Predictions of a model fitted to DFT for known or invented materials (not calculations):

crystal, symmetry, functional, remark, result
HgIn2BeMg5Se10, No. 121, ML-HSE06, -, E_f -1.06 eV atom⁻¹
SrF2(111)/hexagonal BN(0001) stack, -, ML-r2SCAN+rVV10 with HSE06 band edges, -, valence-band offset (SrF2 minus BN) -2.73 eV
SnIrAs(010) slab, No. 31, ML-r2SCAN, -, WF 4.75 eV
Y3Mg gate electrode on amorphous HfO2, -, ML-r2SCAN, a learned potential made the glass, unrelaxed W_sep 3.58 J m⁻²
amorphous Ni57Si43 oxide, -, ML-r2SCAN with HSE06's shift, a learned potential made the glass; this method failed a lab check, estimated Tauc gap 4.71 eV
amorphous S53Se28As19, -, ML-r2SCAN+D3, a learned potential made the glass, per-atom formation energy 0.04 eV atom⁻¹
Sr4NiRu3O12, Im-3m, ML-r2SCAN+U, -, shear modulus 88 GPa
Al0.0625Ga0.9375As0.125Sb0.875–InAs heterointerface on GaSb(001), -, ML-HSE06 with spin–orbit coupling, this method failed a lab check, valence-band offset (Al0.0625Ga0.9375As0.125Sb0.875 minus InAs) 0.52 eV
Fm-3m PtSn2(110) on P4/nmm CaHI(001), -, ML-r2SCAN+rVV10 with HSE06 band edges, this method failed a lab check, electron Schottky barrier 1.55 eV
ZrNi3 on H-terminated diamond(110), -, ML-r2SCAN, -, interface energy E_int 1.13 J m⁻²
SrMnLiAs, P4/nmm, ML-r2SCAN, -, shear modulus 26.2 GPa
Hf2Pd2Si, P4/mbm, ML-r2SCAN, -, free-carrier plasma frequency 3.84 eV